{"compound": "monoclinic MnNaO₁₄Sb₂Ti₄", "space_group": "C2", "method": "ML-r2SCAN+U shifted to the HSE06 gap", "lowest photon energy with direct absorption coefficient α_dir ≥ 1 μm⁻¹ [eV]": 2.12}
{"compound": "Ba3GaSb3", "space_group": "Cmce", "method": "ML-r2SCAN+rVV10", "m*_DOS (electrons) [m0]": 0.58}
{"compound": "monoclinic AgIn₃Sr₃", "space_group": "C2/m", "method": "ML-r2SCAN", "plasma frequency along the direction where it is highest [eV]": 3.77}
{"compound": "cubic iridium(111) grown on D8m pentatungsten trisilicide (100)", "method": "ML-r2SCAN+rVV10", "contact potential V_c [eV]": 1.18}